Neural-network predictions (not first-principles results)

[ML-r²SCAN] Ba2Au4Ga3Si (P-4m2): minimum plasma frequency = 2.49 eV
[ML-r²SCAN] Ga2HfO5 (P2/m): Young's modulus E = 176 GPa